Y3Al2Si2(110) slab (Immm, orthorhombic)
functional: ML-DFT-r2SCAN
surface energy per unit area: 1.21 J/m2

Al3Fe9Si4 (Amm2), (113) surface
functional: ML-DFT-r2SCAN
surface energy per unit area: 1.82 J/m2